- amorphous Hf65Ba18Si9Zr8 oxide: ML-DFT (r2SCAN) (remark: a learned potential made the glass) DC dielectric constant 16.1
- amorphous 63HfO2·19SrO·18TiO2: ML-DFT (r2SCAN) (remark: a learned potential made the glass) DC dielectric constant 18.3
- amorphous 38.4Al2O3·55.1HfO2·6.5La2O3: ML-DFT (r2SCAN) (remark: a learned potential made the glass) DC dielectric constant 14.3
- a-In4Ge96: ML-DFT (r2SCAN) (remark: a learned potential made the glass) DC dielectric constant 23.7
- amorphous Hf40Si36Al21La3 oxynitride with 13% N: ML-DFT (r2SCAN) (remark: a learned potential made the glass) DC dielectric constant 11.5
- amorphous 76.5SiO2·13La2O3·10.5B2O3: ML-DFT (r2SCAN) (remark: a learned potential made the glass) DC dielectric constant 7.41
- amorphous 63.9ZnO·17.8SiO2·13.6SnO2·4.7Al2O3: ML-DFT (r2SCAN) (remark: a learned potential made the glass) DC dielectric constant 11.0
- amorphous 97SiO2·3CaO: ML-DFT (r2SCAN) (remark: a learned potential made the glass) DC dielectric constant 4.07
- a-Si0.62Zr0.23Hf0.09Ca0.06O1.293N0.431: ML-DFT (r2SCAN) (remark: a learned potential made the glass) DC dielectric constant 10.2
- a-Zr0.46Hf0.36Sc0.09Y0.09O1.015N0.596: ML-DFT (r2SCAN) (remark: a learned potential made the glass) DC dielectric constant 25.4
- amorphous 82.4SiO2·17.6Bi2O3: ML-DFT (r2SCAN) (remark: a learned potential made the glass) DC dielectric constant 7.9
- amorphous 45.8B2O3·47.3SiO2·6.9Y2O3: ML-DFT (r2SCAN) (remark: a learned potential made the glass) DC dielectric constant 4.71
- a-In9Ge14Se77: ML-DFT (r2SCAN) (remark: a learned potential made the glass) DC dielectric constant 10.7
- amorphous Hf69Te31 oxide: ML-DFT (r2SCAN) (remark: a learned potential made the glass) DC dielectric constant 17.8
- a-Zr56Si12B32 (2.527 g/cm3): ML-DFT (r2SCAN) (remark: a learned potential made the glass) DC dielectric constant 17.5
- a-Si0.9B0.1O0.799N0.767: ML-DFT (r2SCAN) (remark: a learned potential made the glass) DC dielectric constant 5.82
- amorphous 63.9HfO2·33SrO·3.1Y2O3: ML-DFT (r2SCAN) (remark: a learned potential made the glass) DC dielectric constant 16.2
- amorphous Sb21Ga27Te52: ML-DFT (r2SCAN) (remark: a learned potential made the glass) DC dielectric constant 24.2
- amorphous Hf63Ta37 oxynitride with 18% N: ML-DFT (r2SCAN) (remark: a learned potential made the glass) DC dielectric constant 21.8
- a-Zr0.48Sr0.33Al0.12La0.07O0.821N0.503: ML-DFT (r2SCAN) (remark: a learned potential made the glass) DC dielectric constant 18.9
- amorphous 46.3Ta2O5·38.9Al2O3·14.8ZrO2: ML-DFT (r2SCAN) (remark: a learned potential made the glass) DC dielectric constant 13.7
- a-Hf0.83Zr0.17O0.979N0.68: ML-DFT (r2SCAN) (remark: a learned potential made the glass) DC dielectric constant 25.1
- a-Al0.46Si0.37Y0.17O1.045N0.427: ML-DFT (r2SCAN) (remark: a learned potential made the glass) DC dielectric constant 9.8
- a-Zr0.65Al0.35O0.482N0.895: ML-DFT (r2SCAN) (remark: a learned potential made the glass) DC dielectric constant 23.4